Estimates, from a fitted model

# ML-estimated bandgap [eV]; ML-estimated formation energy [eV/atom]; ML-estimated characteristic Debye temperature [K]; ML-estimated melting point [K]; ML-estimated volume per atom [Å^3]
RbZnAsS4 (space group Pnma) is 2.6 -0.74 210 880 26.5
H8SeN2Cl6 is 3.3 -0.41 215 330 15.01
Ba0.98Eu0.02IF is 4.9 -3.2 184 1200 29.0
RbYLu2Cd2Se7 is 2.1 -1.6 185 1600 28.0
Y4HfC3O14 is 5.6 -3.0 484 1700 12.03
BaMgPdO4 is 1.9 -2.1 377 1600 14.00
BaSnCdSe4 is 2.2 -1.1 174 1200 31.1
Sr2B6H4O13 is 6.7 -2.5 463 980 9.55
TiTeO is 0.38 -2.0 253 1400 19.21
Sr0.95Ca0.05F2 is 10.7 -4.2 382 1600 16.08
Pb0.25Sr0.75Se is 1.8 -1.8 221 1800 29.8
CaDy2O4 is 5.4 -3.7 406 2400 13.98
NaSbCu2S3 is 1.8 -0.54 227 840 20.8
GdInTe3 is 0.9 -1.0 163 1200 33.3
Li2MnSi4H6Se7 is 2.8 -0.47 208 660 20.3
CaSrGe0.25Si0.75Se4 is 2.7 -1.5 231 1300 27.0
Ho3AlSe6 is 2.2 -1.8 233 1600 25.3
Al0.9Ga0.1N is 5.7 -1.6 893 2500 10.56
Rb2In3CuSe6 is 1.6 -0.9 174 1100 30.1
Nd0.2Ho0.8OF is 6.5 -4.2 394 2200 13.47
SrHfH6S6 (space group P21/c) is 3.0 -0.9 232 710 17.87
Y3Ti5N9O is 1.5 -1.9 650 2200 11.39
RbAg3O2 is 1.8 -0.52 152 890 21.2
Ta2CoS5Te is 0.60 -0.9 224 1400 20.0
Ba3Al2Ge6O18 is 5.1 -2.6 422 1600 14.19
Sr3As2 is 1.2 -1.2 228 1800 32.3
Na2Zn(SnSe3)2 (space group P4/ncc) is 2.0 -0.74 168 850 28.1
Ga1.1Sb0.9Se0.15 is 0.70 -0.27 266 1000 27.6
SrSe0.99S0.01 is 3.9 -2.3 261 2300 30.3
GeSb is 0.63 -0.02 218 720 26.3
Ag3Bi6O10I (space group Pnma) is 2.3 -1.0 192 1100 18.11
BiPS3.99Te0.01 is 1.7 -0.32 204 920 24.0